Estimates for ideal, clean interfaces

Formula, Theory, Remark, Work of separation [J/m²]
hexagonal Si3N4(10-10) covered by tetragonal Hf2Ge(211), ML-r2SCAN+rVV10, this method failed a lab check: work of separation, 2.83
rhombohedral ZnGeO3(0001) covered by orthorhombic ScAlN2(100) [wurtzite (11-20)], ML-r2SCAN+rVV10, -, 1.69
cubic TiN(100) covered by cubic Co(111), ML-r2SCAN+rVV10, -, 2.48
tetragonal MgF2(100) covered by tetragonal BaNb7O9(001), ML-r2SCAN+rVV10, this method failed a lab check: work of separation, 0.71
cubic CuAu3(111) covered by cubic Co(110), ML-r2SCAN+rVV10, -, 3.33
cubic Al(100) covered by orthorhombic CrB(021), ML-r2SCAN+rVV10, -, 4.55
rhombohedral PdCoO2(01-15) covered by orthorhombic NiGe(001), ML-r2SCAN+rVV10, -, 2.85
interface between Pt3Sn(111) and delafossite-type PdCoO2(01−12), ML-r2SCAN+rVV10, "this method has passed no lab check, and failed one on pairs that react", 1.85